manganese tetrafluoroborate [No. 15] | ML-r2SCAN+U and HSE06 | band strength A of the most intense IR absorption: 1157 km/mol
AgSiS [No. 129] | ML-r²SCAN | first (lowest) plasmon energy: 12.4 eV
Fe4Sb2O9 [No. 150], at 300 K | ML-r2SCAN+U | phonon frequency at which cumulative κ_lat reaches 50% of the total: 37.5 cm-1
Ba2RhRuGa4 [No. 38] | ML-r²SCAN | elastic stiffness constant C11: 104 GPa
Ti3Nb3Pt2 [No. 155] | ML-r²SCAN | ε″ (interband, 1.5 eV): 49.2
ordered K2Ge0.5Si0.5O3 [No. 8] | ML-r2SCAN shifted to the HSE06 gap | birefringence in the long-wavelength limit: 0.0179
a-ZnO–ZrO2–SrO (65 mol% ZnO, 17 mol% ZrO2, 18 mol% SrO) | ML-r2SCAN with HSE06's shift (remark: a learned potential made the glass; this method failed a lab check) | optical constant n at 633 nm: 1.996
BaZnSi2 [Pnma] | ML-r²SCAN | ε″ (interband, 3 eV): 17.7
TaPdB [Cmcm] | ML-r²SCAN | ε″ (interband, 1 eV): 26.0
Fe2Ti3Pd(PO4)6 [No. 1] | ML-r2SCAN+U | spacing between the uppermost valence band and the next one of like spin: 0.215 eV
sodium tetrafluoroantimonate(III) [No. 62] | ML-r2SCAN shifted to the HSE06 gap + SOC | birefringence in the long-wavelength limit: 0.063
Ba2ZnAs2S6 [No. 4] | ML-r2SCAN+rVV10 | vibrational Helmholtz energy A_vib at 600 K: -163 meV/atom
Ba4Y3TiIn3N10 [No. 165], at 300 K | ML-r²SCAN | median lifetime of heat-carrying phonons: 7.2 ps
CaLa2YPd [P4/mmm] | ML-r²SCAN | lowest principal unscreened plasma frequency: 2.51 eV
GdBiNb2O8 [No. 119] | ML-r2SCAN shifted to the HSE06 gap | birefringence in the long-wavelength limit: 0.123
ZnYGaTeS3 [No. 1] | ML-r2SCAN+rVV10 and r2SCAN | maximum effective transverse piezoelectric coefficient e31,f: 0.344 C m⁻²